| compound | space group | system | theory | remark | transition level above valence band (+1/0) [eV] |
|---|---|---|---|---|---|
| silver thioaluminate | I4̄2d | native S interstitial | ML-r2SCAN+rVV10 with HSE06 band edges | further charges may be stable | 0.56 |
| Ca4As2O | I4/mmm | O on As's site | ML-r2SCAN+rVV10 with HSE06 band edges | further charges may be stable | 1.61 |